Estimated by a model fitted to DFT

MoTe2(0001) [P63/mmc] with a ScVO4(101) [I41/amd] overlayer; ML-estimated r²SCAN+rVV10; work of separation 0.4 J/m²
P-6m2 MoP(0001) on P42/mnm CoGa3(111); ML-estimated r²SCAN+rVV10; work of separation 4.2 J/m²
R-3m Bi(01-12) on Pbcn AlTaO4(010); ML-estimated r²SCAN+rVV10 (remark: this method failed a lab check: work of separation); work of separation 0.5 J/m²
Mo2N(101) [I41/amd] with a Mo(110) [Im-3m] overlayer; ML-estimated r²SCAN+rVV10; work of separation 5 J/m²
ZnSb(001) [Pbca] with a VB2(10-12) [P6/mmm] overlayer; ML-estimated r²SCAN+rVV10 (remark: this method failed a lab check: work of separation); work of separation 2.1 J/m²
P6/mmm YGa2(10-11) on R-3m TlBiTe2(0001); ML-estimated r²SCAN+rVV10 (remark: this method failed a lab check: work of separation); work of separation 0.5 J/m²
LaPt2(111) [Fd-3m] with a Ti3Al(0001) [P63/mmc] overlayer; ML-estimated r²SCAN+rVV10; work of separation 3.5 J/m²
AuSn(0001) [P63/mmc] with a Fe2B(211) [I4/mcm] overlayer; ML-estimated r²SCAN+rVV10; work of separation 2.7 J/m²
V3B4(001) [Immm] with a Ti8C5(01-12) [R-3m] overlayer; ML-estimated r²SCAN+rVV10; work of separation 6 J/m²
NbIr(100) [P4/mmm] with a LaBi(100) [Fm-3m] overlayer; ML-estimated r²SCAN+rVV10; work of separation 2.5 J/m²
Re(0001) [P63/mmc] with a Sb(01-15) [R-3m] overlayer; ML-estimated r²SCAN+rVV10; work of separation 2.2 J/m²
P42/mnm CoGa3(100) on F-43m CuI(110); ML-estimated r²SCAN+rVV10 (remark: this method failed a lab check: work of separation); work of separation 0.9 J/m²
MgCl2(0001) [P-3m1] with a SnO2(100) [P42/mnm] overlayer; ML-estimated r²SCAN+rVV10; work of separation 0.2 J/m²
Pd3Sn(110) [Pm-3m] with a LuPd(100) [Pm-3m] overlayer; ML-estimated r²SCAN+rVV10; work of separation 4.2 J/m²
ZnAl2Se4(100) [I-4] with a ZrGe2(010) [Cmcm] overlayer; ML-estimated r²SCAN+rVV10 (remark: this method failed a lab check: work of separation); work of separation 1 J/m²
AlGaAs2(001) [P-4m2] [zincblende (100)] with a BaB2Se6(001) [Cmce] overlayer; ML-estimated r²SCAN+rVV10; work of separation 0.3 J/m²
YNiBi(110) [F-43m] with a Th(111) [Fm-3m] overlayer; ML-estimated r²SCAN+rVV10 (remark: this method failed a lab check: work of separation); work of separation 2.2 J/m²
Cmm2 V2MoO8(010) on P63mc ZnS(10-10); ML-estimated r²SCAN+rVV10; work of separation 1 J/m²
PbS(111) [Fm-3m] with a ZnAl2S4(111) [Fd-3m] overlayer; ML-estimated r²SCAN+rVV10; work of separation 0.9 J/m²
Hf5Te4(100) [I4/m] with a NdPt2(100) [Fd-3m] overlayer; ML-estimated r²SCAN+rVV10; work of separation 1.7 J/m²
Pmmn Cu3Ge(001) on P63/mmc Pm(0001); ML-estimated r²SCAN+rVV10; work of separation 2.8 J/m²
AuZn(110) [Pm-3m] with a Be(0001) [P63/mmc] overlayer; ML-estimated r²SCAN+rVV10; work of separation 2.3 J/m²
P63/mmc PtSn(10-10) on P42/mnm GeO2(101); ML-estimated r²SCAN+rVV10 (remark: this method failed a lab check: work of separation); work of separation 0.9 J/m²
NbIr3(100) [Pm-3m] with an Y3Ge5(001) [Fdd2] overlayer; ML-estimated r²SCAN+rVV10; work of separation 5.2 J/m²
MgV2O6(001) [C2/m] with a Ta3B2(100) [P4/mbm] overlayer; ML-estimated r²SCAN+rVV10 (remark: this method failed a lab check: work of separation); work of separation 2.2 J/m²
V2C(111)–Ce(001) interface; ML-estimated r²SCAN+rVV10 (remark: this method has passed no lab check, and failed one on pairs that react); work of separation 3.2 J/m²
Fd-3m Ge(100) on P42/mnm MgSb2O6(100); ML-estimated r²SCAN+rVV10; work of separation 1.6 J/m²
PrAlO3(01-12) [R-3c] with an Ir2P(100) [Fm-3m] overlayer; ML-estimated r²SCAN+rVV10 (remark: this method failed a lab check: work of separation); work of separation 1.9 J/m²
AlN(0001)A [P63mc] with a Ta3AlC2(0001) [P63/mmc] overlayer; ML-estimated r²SCAN+rVV10 (remark: this method failed a lab check: work of separation); work of separation 4.4 J/m²
P-6m2 WC(10-10) on R-3m KPrO2(10-14); ML-estimated r²SCAN+rVV10 (remark: this method failed a lab check: work of separation); work of separation 1 J/m²
P63/mmc TiSe(10-10) on I4/mmm In(110); ML-estimated r²SCAN+rVV10; work of separation 0.8 J/m²
Co2Si(001) [Pnma] with a TiAl3(101) [I4/mmm] overlayer; ML-estimated r²SCAN+rVV10; work of separation 4.6 J/m²